Surrogate-model predictions

With ML-estimated r2SCAN+rVV10, we obtain for the dimolybdenum boride (101) (CuAl2 structure)–strontium(111) interface (remark: this method has passed no lab check, and failed one on pairs that react) a work of separation of 2.26 J/m². Calculations on a film of silicon ditelluride (01-11) on Nb$_{4}$N$_{5}$(100) with ML-estimated r2SCAN+rVV10 yield a work of separation of 1.48 J/m². With ML-estimated r2SCAN+rVV10, we obtain for the lithium fluoride (110) (rock salt structure)–Al$_{3}$Sc(111) interface (remark: this method failed a lab check: a work of adhesion's change between two substrates) a work of separation of 0.62 J/m². Calculations on Fm-3m Cu(111) on Pm-3m Cu3Au(111) with ML-estimated r2SCAN+rVV10 yield a work of separation of 3.12 J/m². Calculations on a film of chromium(III) chloride (0001) on magnesium aluminate (111) with ML-estimated r2SCAN+rVV10 yield a work of separation of 0.49 J/m². With ML-estimated r2SCAN+rVV10, we obtain for a film of Co$_{2}$MnSn(100) on Ta$_{2}$Se(001) a work of separation of 1.57 J/m². Calculations on Pca21 HfO2(110) on Pnma Sr3GeO(100) with ML-estimated r2SCAN+rVV10 yield a work of separation of 1.54 J/m². With ML-estimated r2SCAN+rVV10, we obtain for Fm-3m ScS(100) on Fm-3m CaF2(110) (remark: this method failed a lab check: work of separation) a work of separation of 0.97 J/m².